# Learned estimates of DFT results for possibly hypothetical materials

We ran ML-r²SCAN on Sc6CuZn5 (space group Pmma) and found that its bulk modulus divided by modulus of rigidity is 1.7.
We ran ML-r2SCAN+rVV10 on Si5H16Cl2TiO9P2 (space group P-1) and found that its bulk modulus divided by modulus of rigidity is 1.8.